Estimates for ideal, clean interfaces

Calculations on P63/mmc Ru(0001) on P-3m1 SrMg2Sb2(0001) with ML-r2SCAN+rVV10 (remark: this method failed a lab check: work of separation) yield a work of separation of 2.2 J/m².

With ML-r2SCAN+rVV10, we obtain for rhodium (110) on top of Te₃SeO₈ (001) (remark: this method failed a lab check: work of separation) a work of separation of 1 J/m².